Surrogate-model predictions

4H-SiC (space group P63mc), complex of substitutional Sc on the Si sublattice and an extra, interstitial Be atom by ML-predicted HSE06 -> reaction energy gain for Sc_Si(-1) + Be_i(+2) → Sc_Si–Be_i(+1) 1.96 eV